Q: What does ML-r²SCAN give for Pb3V2O8 (lead orthovanadate) (space group C2, No. 5)?
A: The phonon zero-point energy E_ZP is 58.9 meV atom⁻¹.

Task: estimate the ML-r²SCAN result for Ba2YO3I (space group P4/nmm).
Answer: phonon zero-point energy E_ZP 37.9 meV atom⁻¹

Task: estimate the ML-r²SCAN result for Bi(SeO3)Cl (space group Pnma).
Answer: phonon zero-point energy E_ZP 52.3 meV atom⁻¹

Q: What does ML-r²SCAN give for HfO(SO4) (hafnium oxysulfate) (space group C2/c, No. 15)?
A: The phonon zero-point energy E_ZP is 90 meV atom⁻¹.

Q: What does ML-r²SCAN give for HgCo2O4 (space group Fd-3m)?
A: The phonon zero-point energy E_ZP is 75 meV atom⁻¹.

Q: What does ML-r²SCAN give for Ti2MgBaN4 (space group P4mm, No. 99)?
A: The phonon zero-point energy E_ZP is 68.5 meV atom⁻¹.

Q: What does ML-r²SCAN give for CrNa3O4F (space group P-43m, No. 215)?
A: The phonon zero-point energy E_ZP is 61.4 meV atom⁻¹.

Q: What does ML-r²SCAN give for BeSe (beryllium selenide) (space group R3m, No. 160)?
A: The phonon zero-point energy E_ZP is 61.3 meV atom⁻¹.

Q: What does ML-r²SCAN give for FeGeO2 (space group Pna21, No. 33)?
A: The phonon zero-point energy E_ZP is 55.0 meV atom⁻¹.

Q: What does ML-r²SCAN give for Pt3Mo (space group Pm-3m, No. 221)?
A: The phonon zero-point energy E_ZP is 23.9 meV atom⁻¹.

Task: estimate the ML-r²SCAN+rVV10 result for EuLa3RbSe3Cl6 (space group P3, No. 143).
Answer: phonon zero-point energy E_ZP 24.1 meV atom⁻¹

Task: estimate the ML-r²SCAN+rVV10 result for NiMg7Cs16Se16 (space group Cmmm, No. 65).
Answer: phonon zero-point energy E_ZP 20.7 meV atom⁻¹

Task: estimate the ML-r²SCAN+U result for CrRb2F6 (space group Fm-3m, No. 225).
Answer: phonon zero-point energy E_ZP 45.7 meV atom⁻¹

Q: What does ML-r²SCAN give for NiSc4S8 (space group C2/m)?
A: The phonon zero-point energy E_ZP is 41.9 meV atom⁻¹.

Q: What does ML-r²SCAN give for GaSc7Y8O24 (space group P-1, No. 2)?
A: The phonon zero-point energy E_ZP is 64.0 meV atom⁻¹.

Q: What does ML-r²SCAN give for Cs2Na5UAl2Ge2O13 (space group Pna21)?
A: The phonon zero-point energy E_ZP is 61.7 meV atom⁻¹.

Task: estimate the ML-r²SCAN+rVV10 result for SnCs2Te3 (space group Pbca, No. 61).
Answer: phonon zero-point energy E_ZP 14.8 meV atom⁻¹

Task: estimate the ML-r²SCAN result for Ru2SrO6 (space group Pnma, No. 62).
Answer: phonon zero-point energy E_ZP 66.3 meV atom⁻¹

Task: estimate the ML-r²SCAN result for CuNa2AsO4 (space group P1, No. 1).
Answer: phonon zero-point energy E_ZP 60.2 meV atom⁻¹

Q: What does ML-r²SCAN+U give for CoNiCa2Si4O12 (space group C2, No. 5)?
A: The phonon zero-point energy E_ZP is 87 meV atom⁻¹.

Task: estimate the ML-r²SCAN result for UPb2TeO8 (space group P21/c, No. 14).
Answer: phonon zero-point energy E_ZP 58.4 meV atom⁻¹

Task: estimate the ML-r²SCAN result for Bi4Tl2Se3 (space group Pmmn, No. 59).
Answer: phonon zero-point energy E_ZP 14.0 meV atom⁻¹

Q: What does ML-r²SCAN give for ZrCuO2 (space group Pna21, No. 33)?
A: The phonon zero-point energy E_ZP is 55.1 meV atom⁻¹.

Task: estimate the ML-r²SCAN result for MgSr(HfO3)2 (space group Cmm2).
Answer: phonon zero-point energy E_ZP 61.5 meV atom⁻¹

Task: estimate the ML-r²SCAN+rVV10 result for Ag2N4H12SO4 (space group P-421c, No. 114).
Answer: phonon zero-point energy E_ZP 209 meV atom⁻¹

Q: What does ML-r²SCAN give for Pd3Mg (space group I4/mmm)?
A: The phonon zero-point energy E_ZP is 29.2 meV atom⁻¹.

Task: estimate the ML-r²SCAN result for Nb4NiSb2Ir3Ru2 (space group R3, No. 146).
Answer: phonon zero-point energy E_ZP 30.3 meV atom⁻¹

Task: estimate the ML-r²SCAN result for Li4O2F2 (space group P63/mmc, No. 194).
Answer: phonon zero-point energy E_ZP 67.9 meV atom⁻¹

Task: estimate the ML-r²SCAN+U result for MnNb9S25 (space group C2, No. 5).
Answer: phonon zero-point energy E_ZP 45.3 meV atom⁻¹

Q: What does ML-r²SCAN+rVV10 give for InPTeS3 (space group P1)?
A: The phonon zero-point energy E_ZP is 40.6 meV atom⁻¹.

Q: What does ML-r²SCAN give for TiNi3 (space group Pm-3m)?
A: The phonon zero-point energy E_ZP is 39.4 meV atom⁻¹.

Q: What does ML-r²SCAN+rVV10 give for MnBa12Si3S20 (space group Pm, No. 6)?
A: The phonon zero-point energy E_ZP is 34.3 meV atom⁻¹.